Estimates for ideal, clean interfaces

Within ML-predicted r2SCAN+rVV10, a film of monoclinic Pt6Si5(001) on γ-Li3PO4(100) (remark: this method failed a lab check: work of separation) is found to have a work of separation of 0.57 J/m^2.

the Sr2TiO4(001) (K2NiF4 structure)–Ca(111) interface was studied in ML-predicted r2SCAN+rVV10 (remark: this method failed a lab check: a work of adhesion's change between two substrates), where its work of separation equals 0.87 J/m^2.

the Li2O(111) (antifluorite structure)–Sc(0001) interface was studied in ML-predicted r2SCAN+rVV10 (remark: this method failed a lab check: a work of adhesion's change between two substrates), where its work of separation equals 0.82 J/m^2.

Within ML-predicted r2SCAN+rVV10, a film of C15 MgCu2(111) on tetragonal AgInSe2(110) (remark: this method failed a lab check: work of separation) is found to have a work of separation of 1.45 J/m^2.

Within ML-predicted r2SCAN+rVV10, a film of tetragonal Ta3B2(110) on cubic RhSi(111) is found to have a work of separation of 4.77 J/m^2.

a film of cubic Mo3Ga(110) on hexagonal WC(11-20) was studied in ML-predicted r2SCAN+rVV10, where its work of separation equals 5.17 J/m^2.

a film of rock-salt PaAs(100) on palmierite-type Sr3V2O8(0001) was studied in ML-predicted r2SCAN+rVV10 (remark: this method failed a lab check: work of separation), where its work of separation equals 0.87 J/m^2.

a film of fcc Rh(110) on tetragonal Hf2Si(211) was studied in ML-predicted r2SCAN+rVV10, where its work of separation equals 5.41 J/m^2.

a film of NaCl-type ThGe(100) on tetragonal K2HgO2(001) was studied in ML-predicted r2SCAN+rVV10 (remark: this method failed a lab check: work of separation), where its work of separation equals 0.42 J/m^2.

Within ML-predicted r2SCAN+rVV10, a film of orthorhombic Pd3S(001) on monoclinic Co2Al9(001) is found to have a work of separation of 3.69 J/m^2.

P-3m1 Ti2O(10-10) on P63mc GaN(11-20) was studied in ML-predicted r2SCAN+rVV10 (remark: this method failed a lab check: work of separation), where its work of separation equals 3.58 J/m^2.

Within ML-predicted r2SCAN+rVV10, a film of antifluorite Mg2Si(111) on orthorhombic PdS2(001) is found to have a work of separation of 0.66 J/m^2.

a film of orthorhombic RuP2(010) on loellingite FeAs2(010) was studied in ML-predicted r2SCAN+rVV10, where its work of separation equals 3.56 J/m^2.

Within ML-predicted r2SCAN+rVV10, a film of cubic SrHg(111) on cubic ScF3(110) (remark: this method failed a lab check: work of separation) is found to have a work of separation of 0.7 J/m^2.

a film of cubic LaH2(111) on antifluorite Mg2Si(111) was studied in ML-predicted r2SCAN+rVV10 (remark: this method failed a lab check: work of separation), where its work of separation equals 0.96 J/m^2.

Within ML-predicted r2SCAN+rVV10, a film of α-Ga(100) on hexagonal Sr(0001) is found to have a work of separation of 2.12 J/m^2.

Im-3m V(100) on Fm-3m Pt(110) was studied in ML-predicted r2SCAN+rVV10, where its work of separation equals 6.07 J/m^2.

Fd-3m Ge(110) on R-3m SrCN2(01-12) was studied in ML-predicted r2SCAN+rVV10, where its work of separation equals 0.91 J/m^2.

Within ML-predicted r2SCAN+rVV10, a film of hexagonal BeO(11-20) on hexagonal CdS(10-10) is found to have a work of separation of 0.31 J/m^2.

Within ML-predicted r2SCAN+rVV10, a film of trigonal Ti2O(0001) on cubic Ir(111) is found to have a work of separation of 6.63 J/m^2.

a film of tetragonal TaMoN(001) on trigonal MgI2(0001) was studied in ML-predicted r2SCAN+rVV10 (remark: this method failed a lab check: work of separation), where its work of separation equals 0.39 J/m^2.

a film of rhombohedral Y2C(0001) on hcp Tl(0001) was studied in ML-predicted r2SCAN+rVV10, where its work of separation equals 1.96 J/m^2.

Within ML-predicted r2SCAN+rVV10, a film of Td-WTe2(001) on tetragonal WB(112) is found to have a work of separation of 0.97 J/m^2.

Within ML-predicted r2SCAN+rVV10, a film of cubic TaIr3(100) on rhombohedral YOF(0001) (remark: this method failed a lab check: work of separation) is found to have a work of separation of 0.74 J/m^2.

Al(111) on KTaO3(110) (cubic perovskite structure) was studied in ML-predicted r2SCAN+rVV10 (remark: this method failed a lab check: a work of adhesion's change between two substrates), where its work of separation equals 1.06 J/m^2.

Within ML-predicted r2SCAN+rVV10, P63/mmc NiSb(10-11) on P63mc ZnS(10-10) [4H polytype] (remark: this method failed a lab check: work of separation) is found to have a work of separation of 1.36 J/m^2.

a film of rock-salt PaN(100) on monoclinic TaAs2(10-1) was studied in ML-predicted r2SCAN+rVV10, where its work of separation equals 2.12 J/m^2.

a film of CsCl-type NdZn(111) on fcc Pt(100) was studied in ML-predicted r2SCAN+rVV10, where its work of separation equals 4.71 J/m^2.

a film of bcc W(110) on tetragonal NiF2(110) was studied in ML-predicted r2SCAN+rVV10 (remark: this method failed a lab check: work of separation), where its work of separation equals 1.01 J/m^2.

a film of orthorhombic Cu3Ge(001) on fcc Ni(111) was studied in ML-predicted r2SCAN+rVV10, where its work of separation equals 3.27 J/m^2.

a film of cubic ScPt3(110) on orthorhombic Pt2Ge3(001) was studied in ML-predicted r2SCAN+rVV10, where its work of separation equals 3.37 J/m^2.

Within ML-predicted r2SCAN+rVV10, Cmcm YGe3(010) on R-3m RbDyS2(10-11) (remark: this method failed a lab check: work of separation) is found to have a work of separation of 1.17 J/m^2.